Output of a DFT surrogate for possibly hypothetical materials

formula; space group; method; remark; result
Cu2GeTe3 (010) (Imm2)/ZnIn2Te4 (100) (I-4) contact; -; ML-r2SCAN+rVV10 with HSE06 band edges; this method failed a lab check; Schottky barrier to the conduction band 0.65 eV
HfNi2Ga on a GaN (0001) substrate; -; ML-r2SCAN with HSE06 band edges; this method failed a lab check; Schottky barrier to the conduction band 0.59 eV
K2La11Cu6Si2Ge12; P-62m; ML-DFT-r2SCAN; -; estimated E_gap 0.00 eV
monolayer GaTe on PdBi2; -; ML-r2SCAN+rVV10; -; energy per unit area to separate the interface into unrelaxed slabs 0.27 J/m2